Learned estimates of DFT results for known or invented materials (not first-principles results):

Calculations on ZnCa3Br8 in C222, #21 (T = 300 K) with ML-r2SCAN+U yield a phonon thermal conductivity of the isotopically pure crystal of 0.71 W/(m·K).

With ML-r²SCAN, we obtain for VCrAl2 in C2/m, #12 an estimated bandgap of 0.00 eV.